# ML estimates for known or invented materials

crystal & space group & theory & effective mass of electrons [m₀] \\
\hline
Y$_4$Cu$_2$Ge$_2$Te$_5$Se$_5$ & P2$_1$/c & ML-r2SCAN+rVV10 & 0.49 \\
AgGaIBr3 & P1 & ML-r2SCAN+rVV10 & 0.41 \\
Hf$_2$P$_4$H$_8$Br$_9$N$_5$ & Pmma & ML-r2SCAN+rVV10 & 4.3 \\
C4FCl2NO2 & P3m1 & ML-r2SCAN+rVV10 & 4.9 \\
Mg$_5$(PO$_4$)$_3$I & P6$_3$/m & ML-DFT-r2SCAN & 0.44 \\
Hf5H13CuAs2O9P2 & P-1 & ML-r2SCAN+rVV10 & 2.14 \\
Bi$_3$AlO$_6$ (bismuth aluminum oxide) & P1 & ML-DFT-r2SCAN & 0.84 \\
Sr4Mn3Bi3Se9 & P213 & ML-DFT-r2SCAN & 1.98 \\
W$_2$MoSe$_2$S$_4$ & P-6m2 & ML-r2SCAN+rVV10 & 0.55 \\
Na2Co5O10 & P1 & ML-r2SCAN+U & 14.9 \\
Rb$_2$MgH$_4$ (rubidium magnesium hydride) & I4/mmm & ML-DFT-r2SCAN & 0.53 \\
Ba$_2$TiThN$_4$ (barium titanium thorium nitride) & P2/m & ML-DFT-r2SCAN & 0.45 \\
BaSn2UCl8 & Pmmm, No. 47 & ML-r2SCAN+rVV10 & 11.5 \\
ZnSi$_3$As$_4$ & P-42c & ML-r2SCAN+rVV10 & 0.33 \\
EuTa$_7$O$_{19}$ (europium tantalum oxide) & P321 & ML-DFT-r2SCAN & 24.9 \\
Mg$_8$Hg$_3$MoS$_{12}$ (magnesium mercury molybdenum sulfide) & P1 & ML-DFT-r2SCAN & 0.78 \\
La$_3$Sb$_2$O$_7$F & P4$_2$/mnm & ML-DFT-r2SCAN & 0.80 \\
Na2MgMnO4 & P21212 & ML-r2SCAN+U & 3.4 \\
Zn$_2$MnTa$_2$O$_8$ (zinc manganese tantalum oxide) & C2/c & ML-r2SCAN+U & 4.0 \\
NaGd2OsO6 & P21/c & ML-DFT-r2SCAN & 5.8 \\
BaAl$_2$Te$_4$ (barium aluminum telluride) & P4/nbm & ML-r2SCAN+rVV10 & 0.31 \\
ScTi$_4$SiGeO$_{13}$ & P1 & ML-DFT-r2SCAN & 6.3 \\
HfV$_2$MoO$_{10}$ (hafnium vanadium molybdenum oxide) & Pmn2$_1$ & ML-r2SCAN+rVV10 & 1.36 \\
NaCuF$_3$ (sodium copper fluoride) & P2$_1$/c & ML-DFT-r2SCAN & 9.3 \\